Predictions of a model fitted to DFT:

compound  symmetry  case  method  hydrogen adsorption energy calculated with the RPBE functional [eV]
SrBi2Cu2O4Te2  I4/mmm  (001) surface  ML-RPBE  0.20